Machine-learning estimates, not calculations

ML-estimated r2SCAN gives the 0 state of mobile interstitial Te in HfO2 (Pca21) (polar orthorhombic) a rate-limiting migration barrier of 1.06 eV.